Surrogate-model predictions for known or invented materials (not calculations):

Task: estimate the ML-r2SCAN+rVV10 result for bilayer AgSe (remark: this method failed a lab check).
Answer: work of separation W_sep 0.383 J/m^2

Task: estimate the ML-r2SCAN+rVV10 with HSE06 band edges result for Fm-3m BaF2(110) on I41/a SrZnF4(001).
Answer: VBM of BaF₂ relative to SrZnF₄ 0.23 eV

Task: estimate the ML-r2SCAN with HSE06's shift result for amorphous Ta73Y21Al6 oxide (remark: a learned potential made the glass; this method failed a lab check).
Answer: predicted Tauc gap energy E_T 4.80 eV

Task: estimate the ML-HSEsol result for LuHg₈Co₁₅S₃₂ (space group R3̄m).
Answer: heat of formation -0.53 eV/atom

Q: What does ML-DFT-PBEsol give for the Y₃Zn₄Ge₄(010) surface (space group Immm)?
A: The workfunction is 4.16 eV.

Q: What does an ML model of a learned potential give for a-As₄Se₇₁Si₂₅?
A: The density ρ is 3.26 g/cm3.

Q: What does an ML model of the study of a defect (r2SCAN, against HSE06's band edges) give for a V_S center in KYHfS₄ (space group Pmma) (remark: further charges may be stable)?
A: The defect formation energy for a midgap Fermi level, minimized over the allowed atomic chemical potentials is 0.28 eV.

Task: estimate the ML-r2SCAN+rVV10 result for the F4̄3m SiGe (110)/Pnma LaGaO₃ (100) interface (remark: this method failed a lab check).
Answer: W_sep 2.06 J/m^2